A fitted model's guesses for possibly hypothetical materials

ML-r²SCAN+rVV10 run on Si-ended CoSi(111)/Rh(111) interface (remark: this method failed a lab check) finished: W_sep = 4.32 J m⁻²
ML-r2SCAN meta-GGA run on H in the Al matrix (T = 750 K) finished: ΔG_seg (bulk → GB) = -0.18 eV
ML-r2SCAN meta-GGA run on Rb3MnH5 [I4/mcm], (312) surface finished: surface energy = 0.27 J m⁻²
ML-r2SCAN meta-GGA run on LiCaNi₂As₂ [P3̄m1], As–Li antisite pair, charge: 0 finished: antisite pair formation energy (nearby sites) = 2.58 eV